ML estimates for known or invented materials (not first-principles results)

ML-r2SCAN with hybrid band edges run on a-Ga2O3 on top of ML MoS2 (remark: a learned potential made the glass; this method failed a lab check) finished: conduction band offset (CBO, Ga2O3 minus MoS2) = 0.2 eV
ML-r2SCAN with hybrid band edges run on a-Sc0.9Y0.1O0.91N0.39 on top of ML WSe2 (remark: a learned potential made the glass; this method failed a lab check) finished: conduction band offset (CBO, Sc0.9Y0.1O0.91N0.39 minus WSe2) = 1.9 eV